compound  space group  method  remark  result
amorphous Sb24As13P8Se55  -  ML-DFT (r2SCAN)  a learned potential made the glass  static dielectric constant 20.3
P63/mmc NiSb(10-10) on Pm-3m Na3AuO(100)  -  ML-r2SCAN+rVV10  this method failed a lab check  work of separation 0.95 J/m²
GaAs–ZnS0.125Se0.875 heterointerface, pseudomorphic on In0.375Ga0.625As(001)  -  ML-HSE06 + spin-orbit coupling  this method failed a lab check  hole barrier from the first layer into the second 0.89 eV
Tl(0001) bonded to B-terminated W2B(001) (CuAl2 structure)  -  ML-r2SCAN+rVV10  this method failed a lab check  work of separation 1.46 J/m²
Mg6Ir5In  Immm  ML-DFT (r2SCAN)  -  shear modulus 67 GPa
molybdenum containing dissolved niobium at 600 kelvin  -  ML-DFT (r2SCAN)  -  free energy of segregation to grain boundaries -0.13 eV
Ti7Ge16OsSe48 (110)  P2  ML-DFT (r2SCAN)  -  surface energy 0.23 J/m²
CuMg2AlSe4  Ccc2  ML-hybrid DFT (HSE06)  -  estimated band gap 2.65 eV